Estimates for ideal, clean interfaces

Formula & Method & Remark & Work of separation [J/m²] \\
\hline
rhombohedral KErTe2(10-14) on tetragonal SnO2(110) & ML-r²SCAN+rVV10 & - & 0.91 \\
monoclinic Bi2In4S9(100) on cubic SiGe(110) & ML-r²SCAN+rVV10 & - & 0.97 \\
hexagonal AuSn(10-11) on hexagonal LaZn5(11-21) & ML-r²SCAN+rVV10 & - & 2.23 \\
Re(0001) on a scheelite-structured BaWO4(001) substrate & ML-r²SCAN+rVV10 & this method failed a lab check: a work of adhesion's change between two substrates & 0.77 \\
fcc Co(111) on marcasite-type CuSe2(101) & ML-r²SCAN+rVV10 & - & 2.44 \\
Pa-3 RuSe2(100) on F-43m ZnTe(100) & ML-r²SCAN+rVV10 & - & 1.03 \\
P21/m TaS3(10-1) on P63/mmc Zn(0001) & ML-r²SCAN+rVV10 & - & 0.38 \\
Fe(110) on a sinoite-structured Si2N2O(110) substrate & ML-r²SCAN+rVV10 & this method failed its lab check & 2.47 \\